Machine-learning estimates

## BiMgAs2O8 (C2/m, No. 12)
ML-r²SCAN+U results
elastic tensor component C11: 122 GPa

## SnBa2Te2F2 (P-4m2, No. 115)
ML-r²SCAN+rVV10 results
hole effective mass in the ab plane: 0.73 m_0

## Cu3DyCa2O7 (Pmmm, No. 47)
ML-DFT-r2SCAN results
remark: 4f moments left out
logarithmic volume derivative of the magnetic moment: 0.62

## Mn4NaS10 (Cmcm, No. 63)
ML-r²SCAN+U results
R at the reflectance dip: 28.4 %

## PdBaTeS6 (P312, No. 149)
ML-DFT-r2SCAN results
maximum longitudinal piezoelectric voltage coefficient: 41 mV m/N

## Pd3Ga (Pnma), neutral Pd vacancy, Pd-rich
ML-DFT-r2SCAN results
ΔM_net: 0.00 μB

## La3HfSb3Ir3Pt (P-62m, No. 189)
ML-DFT-r2SCAN results
width of the photon-energy range with hyperbolic dispersion: 0.000 eV

## Cu3Pt12Cr (P4/mmm, No. 123)
ML-DFT-r2SCAN results
SOC-corrected cohesive energy: 4.98 eV/atom